Estimated by a model fitted to DFT

- diamond (C), Cu atom at an interstitial site next to interstitial Cu: ML-predicted HSE06 (remark: shallow levels aren't counted) distance of the +1/0 level below the conduction band 3.03 eV
- monoclinic ZrO2, B on Zr's site next to La on Zr's site: ML-predicted HSE06 (remark: shallow levels aren't counted) depth of the +2/+1 level below the CBM 5.04 eV
- monoclinic HfO2, B on Hf's site next to Ta on Hf's site: estimated HSE06 (remark: shallow levels aren't counted) transition level below conduction band (0/-1) 0.91 eV
- wurtzite GaN, Al at a site normally held by Ga adjacent to the Na_Ga substitutional defect: ML-estimated HSE06 (remark: shallow levels aren't counted) energy of the 0/-1 transition below the conduction band bottom 2.61 eV
- 2H-AlN, As on N's site next to Zr on Al's site: ML-estimated HSE06 (remark: shallow levels aren't counted) charge transition level (+1/0) below the conduction band minimum 1.29 eV
- 3C-SiC, substitutional Sc on the C site with a vacant Si site as its nearest neighbour: ML-HSE06 (remark: shallow levels aren't counted) energy of the +2/+1 transition below the conduction band bottom 2.11 eV
- alpha-Al2O3, C atom occupying an Al site paired with a Ta atom occupying an Al site: ML-estimated HSE06 (remark: shallow levels aren't counted) -3/-4 thermodynamic level below the CBM 0.72 eV
- alpha-quartz SiO2 (space group P3221), vacancy of Si next to interstitial H: ML-estimated HSE06 (remark: shallow levels aren't counted) distance of the +1/0 level below the conduction band 5.58 eV